Estimates, from a fitted model

Table. ML-estimated refractive index.
H2S9Se4W6 = 3.42
Br2Cu3O2 (Pnma) = 2.40
Ba0.99Sr0.01TlVO4 = 2.01
As2NdO2YZn2 = 3.18
hydrogen selenide = 1.84
Ag2F6Pt = 1.75
ClISn = 2.52
AgF6K2V = 1.50
RbSrCl3 = 1.55
Tm0.8Sc0.2P2H5O9 = 1.58
BiLiO6Ti2 (R3c) = 2.43
CaNa2O8Te2 = 1.77
ClErO3S = 1.70
Pb0.552Cd0.273Sr0.1662K0.0087F2 = 1.67
CsYCoAgF7 = 1.53
TiSiO4 = 2.02
TbWBrO4 = 1.93
K2MnO8P2Sr = 1.62
BrCdI = 2.14
Cs3I9NiTe = 2.56